Task: estimate the ML-r2SCAN meta-GGA result for Li2CN2 [R-3] (remark: without LO-TO splitting).
Answer: top zone-centre optical mode 2153 cm⁻¹

Task: estimate the ML-r²SCAN with hybrid band edges result for a-Sm₀.₆Ta₀.₄Se₁.₉/indium arsenide (remark: a learned potential made the glass; this method failed a lab check; 4f levels left out).
Answer: conduction band offset (Sm₀.₆Ta₀.₄Se₁.₉ relative to InAs) 2.1 eV

Task: estimate the ML-r2SCAN meta-GGA result for DyPd₂Ga [Pnma, No. 62].
Answer: ω_p 3.4 eV

Task: estimate the ML model of a learned potential result for amorphous As₄₀Si₇Se₅₃.
Answer: density ρ 4.0 g/cm³